Surrogate-model predictions

SiC in F-43m, P(i)^0, 3C
functional: surrogate r2SCAN
migration barrier: 1.47 eV

LaAlO3, interstitially diffusing As with charge +5, rhombohedral
functional: ML-predicted r2SCAN
migration barrier: 2.68 eV